Q: What does ML-r2SCAN+rVV10 with HSE06 band edges give for 1L-ZrSe2 in contact with tantalum nitride (110) (remark: this method failed a lab check)?
A: The Schottky barrier Φn is 0.25 eV.

Q: What does ML-r2SCAN+rVV10 with HSE06 band edges give for 1L-MoSe2 in contact with tantalum disulfide (remark: this method failed a lab check)?
A: The Schottky barrier Φn is 1.77 eV.

Q: What does ML-r2SCAN+rVV10 with HSE06 band edges give for 1L-MoTe2 in contact with antimony (01-12) (remark: this method failed a lab check)?
A: The Schottky barrier Φn is 0.53 eV.

Q: What does ML-r2SCAN+rVV10 with HSE06 band edges give for 1L-ZrSe3 in contact with tantalum diselenide (remark: this method failed a lab check)?
A: The Schottky barrier Φn is 0.90 eV.

Task: estimate the ML-r2SCAN+rVV10 with HSE06 band edges result for 1L-SnSe in contact with thallium (10-10) (remark: this method failed a lab check).
Answer: Schottky barrier Φn 0.50 eV

Task: estimate the ML-r2SCAN+rVV10 with HSE06 band edges result for monolayer SnS on ZrSiS (remark: this method failed a lab check).
Answer: Schottky barrier Φn 1.63 eV

Task: estimate the ML-r2SCAN+rVV10 with HSE06 band edges result for monolayer Bi2Te3 on Os(0001) (remark: this method failed a lab check).
Answer: Schottky barrier Φn -0.68 eV

Task: estimate the ML-r2SCAN+rVV10 with HSE06 band edges result for 1L-GaTe in contact with silver (100) (remark: this method failed a lab check).
Answer: Schottky barrier Φn 0.45 eV